At the ML-r2SCAN+rVV10 with HSE06 band edges level, hexagonal MoS2(0001) covered by cubic Y2Ti2O7(110) shows a valence offset (film less substrate) of -1.37 eV.
At the ML-hybrid DFT (HSE06) level, the point defect V_O in C2Se3O10 (space group Pnma) (remark: further charges may be stable) shows a transition level above valence band (0/-1) of 3.49 eV.
At the ML-DFT (r2SCAN) level, Au and Sb on each other's sites in AuSbTe2 (space group R-3m) (charge: 0) shows an energy to exchange two nearby atoms of 0.46 eV.
At the ML-DFT (r2SCAN) level, a (101)-oriented La2Rh2Mg surface (space group C2/c) shows a work function of 3.08 eV.
According to ML-r2SCAN with HSE06 band edges, the point defect N_O in HRhO2 (space group R-3m) (under the most favorable growth conditions for the defect) (remark: further charges may be stable) has a formation energy with Fermi level in mid gap of 2.26 eV.
At the ML-DFT (r2SCAN) level, paired Mo-on-Zn and Zn-on-Mo antisites in ZnMo2O4 (space group Ima2) (charge: 0) shows an energy to exchange two nearby atoms of 1.74 eV.
According to ML-DFT (r2SCAN), Zn2GeS4 (space group I-4) (temperature: 300) has a mean lattice thermal conductivity with one isotope of each element at 300 K by the Boltzmann equation in r2SCAN of 12.1 W/(m K).
According to ML-r2SCAN+rVV10, rhombohedral CaSnF6(01-12) on top of antifluorite K2S(110), coincidence cell 3 (remark: this method failed a lab check) has a work of separation of 0.65 J/m².
According to ML-r2SCAN+rVV10 with HSE06 band edges, Mg vacancy in Mg14Be7Cd8NiHg2Se32 (space group I-42m) (in the growth that favours it most) (remark: further charges may be stable) has a formation energy with Fermi level in mid gap of 1.23 eV.
According to ML-DFT (r2SCAN), the (112) surface of EuGa14SnAs16 (space group I-42m) has a surface energy of 0.65 J/m2.
According to ML-r2SCAN+rVV10, MAX-phase V2GaC(0001) on top of cubic LaS(100) (remark: this method failed a lab check) has a work of separation of 2.09 J/m².
At the ML-DFT (r2SCAN) level, paired As-on-Si and Si-on-As antisites in AsSi2 (space group P6222) (charge: 0) shows an energy to exchange two nearby atoms of 0.99 eV.
At the ML-hybrid DFT (HSE06) level, the point defect C_P in chalcopyrite BeGeP2 (remark: further charges may be stable) shows a transition level above valence band (0/-1) of 0.05 eV.
At the ML-r2SCAN+rVV10, without spin-orbit coupling, averaged at 300 K, over all directions level, Li6CaTe4 (space group R-3m) shows a mean hole mass of 0.66 mₑ.
According to ML-r2SCAN+rVV10, the Fe2P-structured Pd2Si(11−21)–Ta(110) interface (remark: this method failed a lab check) has a work of separation of 4.11 J/m².
At the ML-DFT (r2SCAN) level, the (121) surface of CuInSbS4 (space group Imma) shows a work function of 5.32 eV.